Calculated results with some random noise added

* α-quartz O₂Si, Sn-Zr pair (Sn_{Si}–Zr_{Si}): approximate HSE06 hybrid DFT pair binding energy (> 0 is attractive) for EF at the VBM 0.11 eV
* HfO₄Zr [Pc], La-La pair (La_{Zr}–La_{Zr}), an ordered alloy: approximate HSE06 hybrid DFT (remark: La_Zr–La_Zr(0) has rearranged away from the named sites; the host may rearrange around La_Zr–La_Zr(0)) pair binding energy (> 0 is attractive) for La_{Zr}⁰ + La_{Zr}⁰ → (La_{Zr}-La_{Zr})⁰ 1.23 eV